| formula | space group | system | method | remark | result |
|---|---|---|---|---|---|
| strontium selenide (SrSe) | Fm-3m | Tb substitutional on Sr, growth conditions giving the lowest defect formation energy | ML-r²SCAN+rVV10 with HSE06 band edges | further charges may be stable | formation energy with Fermi level in mid gap -0.87 eV |
| cesium oxalate (Cs2C2O4) | P21/c | F substitutional on O, growth conditions giving the lowest defect formation energy | ML-r²SCAN with HSE06 band edges | further charges may be stable | formation energy with Fermi level in mid gap 2.31 eV |
| La2MgZnTe5 | Cmc21 | Hf on Mg's site, in the growth that favours it most | ML-r²SCAN+rVV10 with HSE06 band edges | further charges may be stable | formation energy with Fermi level in mid gap 0.09 eV |
| Y5CuW8O32 | C2 | Na in an interstitial position | an ML model of the study of a defect (r²SCAN, against HSE06's band edges) | further charges may be stable | defect's formation energy in mid-gap, under the growth that favours it 1.85 eV |
| GaAlSb2 | I-42d | H in an interstitial position | an ML model of the study of a defect (r²SCAN+rVV10, against HSE06's band edges) | further charges may be stable | defect's formation energy in mid-gap, under the growth that favours it 1.69 eV |
| boron selenide (B2Se3) | C2/m | Ag substitutional on B, growth conditions giving the lowest defect formation energy | ML-r²SCAN+rVV10 with HSE06 band edges | further charges may be stable | formation energy with Fermi level in mid gap 1.49 eV |
| Ga4SnO8 | C2/m | H in an interstitial position | an ML model of the study of a defect (r²SCAN, against HSE06's band edges) | further charges may be stable | defect's formation energy in mid-gap, under the growth that favours it -0.32 eV |
| GaFeO3 | R32 | interstitial Na, in the growth that favours it most | ML-r²SCAN with HSE06 band edges | further charges may be stable | formation energy with Fermi level in mid gap 2.51 eV |